* Fr2KRb3PaI10 (P2/m, No. 10): ML-r2SCAN + SOC r2SCAN gap with the coupling 1.1 eV
* RbNa$_{2}$GaBr$_{4}$ (No. 10): ML-r2SCAN + SOC r2SCAN gap with the coupling 3.6 eV